## ZnB₂O₄ (I4₁/a)
ML-r2SCAN+U results
vib. free energy (100 K): 112.1 meV per atom